These calculated values have been blurred a little, so none is exact.

According to approximate r2SCAN with HSE06 band edges, the hole injection barrier for α-FeSi2 on c-BN(001) (remark: this method failed its lab check) equals 2.23 eV.
The entry for MgS0.3125Se0.6875/AlAs0.5625Sb0.4375 on InP(110) records the approximate HSE06 + SOC valence-band offset (MgS$_{0.3125}$Se$_{0.6875}$ minus AlAs$_{0.5625}$Sb$_{0.4375}$) as -2.2 eV.
Question: For migration of the vanadium interstitial in C (Fd$\bar{3}$m, diamond-cubic, q=0, unpaired electrons: 1), what is the migration energy (E$_{m}$) for three-dimensional transport in approximate r²SCAN? Answer: 2.5 eV.
Estimated (0/2-) charge transition level above the VBM for Al on Ge's site next to P on Ge's site in alpha-quartz GeO2 (P3121) (remark: the host may rearrange around Al_Ge–P_Ge(-2); Al_Ge–P_Ge(-2) may not be converged; at or just beyond a band edge in HSE06) (approximate r²SCAN): about 5.1 eV.
With approximate r2SCAN (VASP, on a learned potential's structure, cutoff ev: 450, mesh ang: 32, semicore: True), the per-defect segregation energy for the Ru grain boundary on (10$\bar{1}$2) with its tightly packed Ru atom replaced by O is about -1.72 eV.
[approximate PBE0] The association energy (F$_{\mathrm{O}}^{+}$ + V$_{\mathrm{Si}}^{3-}$ → (F$_{\mathrm{O}}$–V$_{\mathrm{Si}}$)$^{2-}$, > 0 is attractive) for a pair made of a missing Si atom and a F atom occupying an O lattice site in alpha-quartz SiO$_{2}$ (remark: v_Si(-3) may not be converged) is 5.9 eV.
Entry for a pair made of interstitial H and a substitutional Bi atom in diamond cubic Si: approximate HSE association energy (neutral pair from neutral constituents, > 0 is attractive) = 2.00 eV.
Method: approximate r2SCAN (Ansatz, relaxing); property: per-defect segregation energy; structure: a (11$\bar{2}$2) grain boundary in Ru with S substituted at the large-volume site; value: -0.74 eV.
Our approximate HSE estimate of the ΔE$_{seg}$ (Al$_{0.25}$Ga$_{0.75}$As bulk → interface) for a substitutional Mg impurity (Al or Ga site) at the Al$_{0.25}$Ga$_{0.75}$As/GaAs(001) interface (impurity sheet density 1.56×10¹⁴ cm⁻²) is -0.03 eV.
If approximate HSE is used for the interface of Si$_{0.5}$Ge$_{0.5}$ grown on (001) silicon (remark: the alloy is an ordered stand-in), the resulting valence-band offset (Si$_{0.5}$Ge$_{0.5}$ minus Si) is 0.51 eV.
This section concerns a pair made of a Sb atom occupying a Si lattice site and a Ga atom occupying a Si lattice site in zinc blende SiGe (alloy in an ordered configuration), whose association energy (neutral pair from neutral constituents, > 0 is attractive) in approximate HSE is about 1.39 eV.
Next is a pair made of a Ta atom occupying a Hf lattice site and a Sc atom occupying a Hf lattice site in HfO$_{2}$ (Pca2$_{1}$), where approximate HSE puts the (+/0) charge transition level above the VBM at about 0.59 eV.
For the metastable (4+/3+) charge transition level below the CBM for a pair made of a Sn atom occupying a Hf lattice site and a N atom occupying an O lattice site in monoclinic HfO$_{2}$, the approximate HSE value is 4.31 eV.
When F as an interstitial at the interface of GaAs on Ge(110) (1.46×10¹⁴ per cm²) is treated with approximate r²SCAN, the partitioning energy (bulk GaAs minus bulk Ge) is about -0.2 eV.
The association energy (neutral pair from neutral constituents, > 0 is attractive) that approximate HSE assigns to a pair made of the Si self-interstitial and a substitutional Pt atom in diamond cubic Si (Fd$\bar{3}$m) (remark: Pt_Si–Si_i(0) has rearranged away from the named sites) is about 3.9 eV.
Question: For the Mo$_{0.25}$W$_{0.75}$Te$_{2}$/MoSTe vdW heterojunction (remark: this method failed a lab check: barrier for holes), what is the valence-band offset (MoSTe minus Mo$_{0.25}$W$_{0.75}$Te$_{2}$) in approximate r2SCAN+rVV10 with HSE06 band edges? Answer: about -0.24 eV.
Approximate r²SCAN shift in band alignment of In$_{0.5}$Al$_{0.5}$As with respect to InP for a substitutional Sb impurity (As or P site) at the In$_{0.5}$Al$_{0.5}$As/InP(001) interface (impurity sheet density 0.72×10¹⁴ cm⁻²): about 0.0 eV.
